# Approximate values from a learned model (not first-principles results)

LaRhAuGa2 (P4/nmm) by ML-r2SCAN meta-GGA => interband ε_2 at 0.5 eV 68
Ca2Rh4CuPd3 (P-4m2) by ML-r2SCAN meta-GGA => interband ε_2 at 0.5 eV 96
Ir2AgZn9 (P4/mmm) by ML-r2SCAN meta-GGA => interband ε_2 at 0.5 eV 90
Zr2ScCu4Pt4Au4 (P3m1) by ML-r2SCAN meta-GGA => interband ε_2 at 0.5 eV 79
Pt2CuAl2 (P4/mbm, no. 127) by ML-r2SCAN meta-GGA => interband ε_2 at 0.5 eV 39.3
Ba3Au2Ga9 (Immm, no. 71) by ML-r2SCAN meta-GGA => interband ε_2 at 0.5 eV 64
In3Zn (I4/mmm, no. 139) by ML-r2SCAN meta-GGA => interband ε_2 at 0.5 eV 103
HfMnPd2 (Fm-3m, no. 225) by ML-r2SCAN meta-GGA => interband ε_2 at 0.5 eV 59